Machine-learning estimates, not calculations

film of cubic Al(100) on orthorhombic InS(100) / surrogate r2SCAN+rVV10 (remark: this method failed a lab check: work of separation) / work of separation 0.64 J/m²
film of cubic Nb3Au(111) on hexagonal AuSn(0001) / surrogate r2SCAN+rVV10 / work of separation 3.52 J/m²
film of cubic LaPd3(111) on trigonal Mg4Nb2O9(0001) / surrogate r2SCAN+rVV10 (remark: this method failed a lab check: work of separation) / work of separation 1.31 J/m²
P63/m Si3N4(0001) on F-43m CuCl(111)A / surrogate r2SCAN+rVV10 / work of separation 1.33 J/m²
MoO2(010) with a RuAl(110) overlayer / surrogate r2SCAN+rVV10 (remark: this method has passed no lab check, and failed one on pairs that react) / work of separation 2.58 J/m²
P21/m V2O5(001) on F-43m BN(110) / surrogate r2SCAN+rVV10 / work of separation 0.83 J/m²
film of cubic Mo3Al2C(110) on cubic KMgH3(110) / surrogate r2SCAN+rVV10 (remark: this method failed a lab check: work of separation) / work of separation 1.59 J/m²
film of cubic ScAl3(100) on cubic CoAl(110) / surrogate r2SCAN+rVV10 / work of separation 3.58 J/m²
tetragonal zirconia-type HfO2(001) with an Os(0001) overlayer / surrogate r2SCAN+rVV10 (remark: this method failed a lab check: a work of adhesion's change between two substrates) / work of separation 1.57 J/m²
film of rhombohedral LiPb(01-12) on cubic V3Sb(110) / surrogate r2SCAN+rVV10 / work of separation 2.71 J/m²
film of rhombohedral Bi4Se3(0001) on orthorhombic Sb2S3(100) / surrogate r2SCAN+rVV10 (remark: this method failed a lab check: work of separation) / work of separation 0.26 J/m²
film of cubic K(110) on trigonal B2O3(01-11) / surrogate r2SCAN+rVV10 (remark: this method failed a lab check: work of separation) / work of separation 0.58 J/m²
film of tetragonal SnF4(001) on tetragonal Cu2S(101) / surrogate r2SCAN+rVV10 / work of separation 0.44 J/m²
Cmcm ZrSi(010) on I4/mmm TiGa3(112) / surrogate r2SCAN+rVV10 / work of separation 2.93 J/m²
film of tetragonal LaSF(001) on cubic C(111) / surrogate r2SCAN+rVV10 / work of separation 1.89 J/m²
film of tetragonal V3B2(110) on tetragonal HfO2(100) / surrogate r2SCAN+rVV10 (remark: this method failed a lab check: work of separation) / work of separation 2.25 J/m²
film of cubic LaMg2(100) on hexagonal AuSn(10-11) / surrogate r2SCAN+rVV10 / work of separation 2.76 J/m²
film of orthorhombic Ru2Si(001) on hexagonal NiAs(10-11) / surrogate r2SCAN+rVV10 / work of separation 3.32 J/m²
film of tetragonal Pa(110) on cubic Nb(110) / surrogate r2SCAN+rVV10 / work of separation 3.73 J/m²
film of tetragonal FePt(100) on cubic VFeSb(100) / surrogate r2SCAN+rVV10 (remark: this method failed a lab check: work of separation) / work of separation 3.43 J/m²
film of hexagonal K3P(0001) on cubic Xe(111) / surrogate r2SCAN+rVV10 / work of separation 0.15 J/m²
film of cubic InSb(110) on monoclinic HfSe3(001) / surrogate r2SCAN+rVV10 / work of separation 0.23 J/m²
film of cubic Rh2P(100) on cubic Rh(111) / surrogate r2SCAN+rVV10 / work of separation 4.48 J/m²
film of hexagonal Co(0001) on cubic NdCd(111) / surrogate r2SCAN+rVV10 / work of separation 2.92 J/m²
P63/mmc Ti3SiC2(0001) on Fm-3m Pt(111) / surrogate r2SCAN+rVV10 / work of separation 6.13 J/m²
film of trigonal Ti6O(10-10) on tetragonal Zr2Ni(110) / surrogate r2SCAN+rVV10 / work of separation 4.01 J/m²
C2 Ni5Ge3(100) on Fm-3m SnTe(100) / surrogate r2SCAN+rVV10 (remark: this method failed a lab check: work of separation) / work of separation 1.87 J/m²
film of tetragonal IrO2(110) on tetragonal MnGa(001) / surrogate r2SCAN+rVV10 / work of separation 4.32 J/m²
film of tetragonal SrWO4(112) on SiO2(100) [I-42d] / surrogate r2SCAN+rVV10 / work of separation 1.77 J/m²
film of hexagonal NiSb(10-11) on tetragonal CoGa3(001) / surrogate r2SCAN+rVV10 / work of separation 2.64 J/m²
film of rhombohedral RbSmO2(10-14) on orthorhombic Sc2S3(001) / surrogate r2SCAN+rVV10 / work of separation 0.89 J/m²
film of hexagonal Ta4AlC3(0001) on cubic Li(111) / surrogate r2SCAN+rVV10 / work of separation 2.14 J/m²